Estimated by a model fitted to DFT

gold(111)/orthorhombic perovskite-type calcium titanate (001); estimated r²SCAN+rVV10 (remark: this method failed a lab check: a work of adhesion's change between two substrates); W_sep: 0.71 J/m²
trimolybdenum silicide (111) grown on Ti2Se(110); estimated r²SCAN+rVV10; W_sep: 4.16 J/m²
Ru5Si3(010) grown on rubidium tetrafluoroaluminate (100); estimated r²SCAN+rVV10 (remark: this method failed a lab check: work of separation); W_sep: 0.53 J/m²
hafnium digermanide (021) grown on cubic lanthanum oxide (110); estimated r²SCAN+rVV10 (remark: this method failed a lab check: work of separation); W_sep: 1.02 J/m²
P21/m TiS3(10-1) on R-3m CdCl2(0001); estimated r²SCAN+rVV10; W_sep: 0.24 J/m²
tantalum carbide (100) grown on tantalum monoboride (010); estimated r²SCAN+rVV10; W_sep: 6.15 J/m²
YZn(100) grown on triclinic HZO(101) [baddeleyite (-101)]; estimated r²SCAN+rVV10 (remark: this method failed a lab check: work of separation); W_sep: 1.76 J/m²
R-3m PtCoO2(01-12) on R-3m SrZrN2(10-14); estimated r²SCAN+rVV10 (remark: this method failed a lab check: work of separation); W_sep: 1.39 J/m²
Zr2Ni(101) grown on tin selenide (010) (Cmcm); estimated r²SCAN+rVV10 (remark: this method failed a lab check: work of separation); W_sep: 2.1 J/m²
titanium(III) oxide (11-20) grown on HgIn(11-20); estimated r²SCAN+rVV10; W_sep: 1 J/m²
Pm-3m Cu3Au(100) on Fd-3m C(110); estimated r²SCAN+rVV10 (remark: this method failed a lab check: work of separation); W_sep: 3.37 J/m²
Pt3Sn(111)/MnP-type nickel monosilicide (111); estimated r²SCAN+rVV10 (remark: this method has passed no lab check, and failed one on pairs that react); W_sep: 3.12 J/m²
titanium(10-10) grown on Nb2AlC(0001); estimated r²SCAN+rVV10; W_sep: 4.69 J/m²
TiRe(100) grown on lanthanum bismuthide (100); estimated r²SCAN+rVV10; W_sep: 2.32 J/m²
cuprous oxide (111) grown on rubidium telluride (111); estimated r²SCAN+rVV10; W_sep: 1 J/m²
Ti3O(0001) grown on dimolybdenum nitride (001); estimated r²SCAN+rVV10; W_sep: 4.71 J/m²
zirconium disilicide (010) grown on polar orthorhombic zirconia(100); estimated r²SCAN+rVV10 (remark: this method failed a lab check: work of separation); W_sep: 2.47 J/m²
zinc chloride (010) grown on copper indium diselenide (101); estimated r²SCAN+rVV10; W_sep: 0.63 J/m²
palladium(111)/silica(100) (rutile type); estimated r²SCAN+rVV10 (remark: this method failed a lab check: a work of adhesion's change between two substrates); W_sep: 0.5 J/m²
Pm-3m LaPd3(110) on Pm-3n Nb3Pt(110); estimated r²SCAN+rVV10; W_sep: 4.12 J/m²
niobium(110) grown on aluminum(100); estimated r²SCAN+rVV10; W_sep: 4.1 J/m²
Sr3BiN(110) grown on InGaAs2(100) [zincblende (110)]; estimated r²SCAN+rVV10; W_sep: 0.8 J/m²
beryllium(0001)/andalusite-type Al2SiO5(001); estimated r²SCAN+rVV10 (remark: this method failed a lab check: a work of adhesion's change between two substrates); W_sep: 0.88 J/m²
magnesium(0001) grown on monoclinic molybdenum dioxide (100); estimated r²SCAN+rVV10; W_sep: 1.88 J/m²